{"formula": "Bi2Te2O", "sg": "R-3m, no. 166", "case": "one bismuth and one tellurium atom with their lattice sites swapped, charge: 0", "xc": "ML-r2SCAN+rVV10", "E_f (close antisite pair) [eV]": 1.7}
{"formula": "Ga2Ge7 (gallium germanide)", "sg": "R-3m, no. 166", "case": "one gallium and one germanium atom with their lattice sites swapped, charge: 0", "xc": "ML-r²SCAN", "E_f (close antisite pair) [eV]": 0.0}
{"formula": "Ti3Nb2Mn5 intermetallic", "sg": "P4/nmm, no. 129", "case": "one niobium and one titanium atom with their lattice sites swapped, charge: 0", "xc": "ML-r²SCAN", "E_f (close antisite pair) [eV]": -0.1}
{"formula": "WMo2C3 (tungsten molybdenum carbide)", "sg": "P4/mmm, no. 123", "case": "one tungsten and one carbon atom with their lattice sites swapped, charge: 0", "xc": "ML-r²SCAN", "E_f (close antisite pair) [eV]": 8.1}
{"formula": "SrCu4Si12", "sg": "Im-3", "case": "Si and Cu on each other's sites, charge: 0", "xc": "ML-r²SCAN", "E_f (close antisite pair) [eV]": 1.1}
{"formula": "Ca3Sc3MnNi8Rh3", "sg": "P21", "case": "Ni and Mn on each other's sites, charge: 0", "xc": "ML-r²SCAN", "E_f (close antisite pair) [eV]": 0.0}
{"formula": "Y2Co4Cu2Ru intermetallic", "sg": "R32, no. 155", "case": "one cobalt and one copper atom with their lattice sites swapped, charge: 0", "xc": "ML-r²SCAN", "E_f (close antisite pair) [eV]": 0.0}
{"formula": "LaCo2Ge2 (lanthanum cobalt germanide)", "sg": "I4/mmm, no. 139", "case": "one germanium and one cobalt atom with their lattice sites swapped, charge: 0", "xc": "ML-r²SCAN", "E_f (close antisite pair) [eV]": 2.4}
{"formula": "Cs3GeS3", "sg": "C2/m, no. 12", "case": "one germanium and one sulfur atom with their lattice sites swapped, charge: 0", "xc": "ML-r2SCAN+rVV10", "E_f (close antisite pair) [eV]": 3.6}
{"formula": "La6SnSe5 (lanthanum tin selenide)", "sg": "C2/m, no. 12", "case": "one tin and one lanthanum atom with their lattice sites swapped, charge: 0", "xc": "ML-r2SCAN+rVV10", "E_f (close antisite pair) [eV]": 5.5}
{"formula": "kagome-staircase V2Ni3O8", "case": "one nickel and one vanadium atom with their lattice sites swapped, charge: 0", "xc": "ML-r2SCAN+U", "E_f (close antisite pair) [eV]": 3.4}
{"formula": "Ca6TiO8", "sg": "P2/c", "case": "Ca and Ti on each other's sites, charge: 0", "xc": "ML-r²SCAN", "E_f (close antisite pair) [eV]": 1.6}
{"formula": "CoNi3Zn8", "sg": "Pm-3m", "case": "Co and Ni on each other's sites, charge: 0", "xc": "ML-r²SCAN", "E_f (close antisite pair) [eV]": -0.1}
{"formula": "RhMg2 intermetallic", "sg": "P63/mmc, no. 194", "case": "one magnesium and one rhodium atom with their lattice sites swapped, charge: 0", "xc": "ML-r²SCAN", "E_f (close antisite pair) [eV]": 1.8}
{"formula": "Ba8Pd3P", "sg": "R-3m", "case": "P and Pd on each other's sites, charge: 0", "xc": "ML-r²SCAN", "E_f (close antisite pair) [eV]": 0.3}
{"formula": "YTeSe", "sg": "Pnma", "case": "Te and Y on each other's sites, charge: 0", "xc": "ML-r²SCAN", "E_f (close antisite pair) [eV]": 3.3}